Output of a DFT surrogate for known or invented materials (not simulated directly).

a ReTa/Al2O3 stack was studied in ML-r²SCAN (remark: a learned potential made the glass; this method failed a lab check), where its effective work function (EWF) equals 3.9 eV.
Within ML-r²SCAN, a La3Cr/HfO2 stack (remark: a learned potential made the glass; this method failed a lab check) is found to have an effective work function (EWF) of 3.3 eV.